Surrogate-model predictions

Q: What does ML-predicted r2SCAN give for substitutional I on the O sublattice diffusing with a O vacancy carrying total charge +3 in monoclinic HfO2?
A: The activation energy for migration is 2.71 eV.

Task: estimate the estimated HSE06 result for a complex of B occupying one Si site and Cl occupying one Si site at nearest-neighbour separation in 4H-SiC.
Answer: pair binding energy at total charge -1 0.47 eV